# Approximate values from a learned model for real and hypothetical materials (not simulated directly)

cubic LiBr(100)/cubic YSe(100) interface
functional: ML-r²SCAN+rVV10
remark: this method failed a lab check
work of separation (WoS): 0.50 J m⁻²

Re(0001)/single-layer ZrSe₂ junction
functional: ML-r²SCAN+rVV10 with HSE06 band edges
remark: this method failed a lab check
n-type SBH: 0.30 eV